Estimated by a model fitted to DFT

NaRhO<sub>2</sub> (0001)/CrBr<sub>3</sub> (0001) stack by ML-r2SCAN+rVV10 => ideal work of separation 0.56 J/m^2
Pt (111)/InI (001) stack by ML-r2SCAN+rVV10 (remark: this method failed a lab check: work of separation) => ideal work of separation 1.42 J/m^2
FePt (001)/Sr (0001) stack by ML-r2SCAN+rVV10 => ideal work of separation 2.56 J/m^2
Pd(001) on CaWO4(001) (scheelite structure) by ML-r2SCAN+rVV10 (remark: this method failed a lab check: a work of adhesion's change between two substrates) => ideal work of separation 0.75 J/m^2
Cu (111)/Mg<sub>2</sub>Ge (110) stack by ML-r2SCAN+rVV10 (remark: this method failed a lab check: work of separation) => ideal work of separation 2.17 J/m^2
PaAs (100)/CdZnTe<sub>2</sub> (001) [zincblende (100)] stack by ML-r2SCAN+rVV10 (remark: this method failed a lab check: work of separation) => ideal work of separation 0.74 J/m^2
Ba<sub>2</sub>MgWO<sub>6</sub> (110)/RbMnF<sub>3</sub> (100) stack by ML-r2SCAN+rVV10 => ideal work of separation 1 J/m^2
BiGaO<sub>3</sub> (001)/CdP<sub>2</sub> (100) stack by ML-r2SCAN+rVV10 => ideal work of separation 0.91 J/m^2
Tl (0001) on top of ScN (001) by ML-r2SCAN+rVV10 (remark: this method failed its lab check) => ideal work of separation 0.67 J/m^2
VRh<sub>3</sub> (100)/Ru<sub>5</sub>Si<sub>3</sub> (010) stack by ML-r2SCAN+rVV10 => ideal work of separation 5.17 J/m^2
Ir (001) on top of Ta-terminated tungsten carbide-type TaN (10−11) by ML-r2SCAN+rVV10 (remark: this method has passed no lab check, and failed one on pairs that react) => ideal work of separation 5.92 J/m^2
NbIr (101)/Sr<sub>4</sub>As<sub>2</sub>O (101) stack by ML-r2SCAN+rVV10 (remark: this method failed a lab check: work of separation) => ideal work of separation 1.67 J/m^2
6H SiC (0001)B/Rb<sub>2</sub>Te (111) stack by ML-r2SCAN+rVV10 => ideal work of separation 1.38 J/m^2
Li<sub>2</sub>O (111)/HfS<sub>2</sub> (0001) stack by ML-r2SCAN+rVV10 => ideal work of separation 0.41 J/m^2
P-3m1 TiSe2(0001) on F-43m GaSb(110) by ML-r2SCAN+rVV10 (remark: this method failed a lab check: work of separation) => ideal work of separation 0.28 J/m^2
Pd<sub>2</sub>B (010)/ZrSe<sub>2</sub> (0001) stack by ML-r2SCAN+rVV10 (remark: this method failed a lab check: work of separation) => ideal work of separation 0.96 J/m^2
NiB (110)/NdMg<sub>2</sub> (111) stack by ML-r2SCAN+rVV10 => ideal work of separation 3.39 J/m^2
Pnnm NiSb2(101) on I4/mmm Sr2TiO4(001) by ML-r2SCAN+rVV10 (remark: this method failed a lab check: work of separation) => ideal work of separation 0.51 J/m^2
NbSi<sub>2</sub> (10-10)/LaCuOSe (102) stack by ML-r2SCAN+rVV10 (remark: this method failed a lab check: work of separation) => ideal work of separation 1.7 J/m^2
HoMg (110)/Zr<sub>2</sub>Se (100) stack by ML-r2SCAN+rVV10 => ideal work of separation 1.78 J/m^2
Nb<sub>4</sub>AlC<sub>3</sub> (0001)/TaO<sub>2</sub> (110) stack by ML-r2SCAN+rVV10 => ideal work of separation 2.88 J/m^2
BaNb<sub>4</sub>O<sub>6</sub> (100)/TlBr (110) stack by ML-r2SCAN+rVV10 (remark: this method failed a lab check: work of separation) => ideal work of separation 0.92 J/m^2
CoPt (101)/WSi<sub>2</sub> (101) stack by ML-r2SCAN+rVV10 => ideal work of separation 3.73 J/m^2
ThNi<sub>2</sub> (10-11)/Pd<sub>3</sub>Te<sub>2</sub> (010) stack by ML-r2SCAN+rVV10 => ideal work of separation 2.67 J/m^2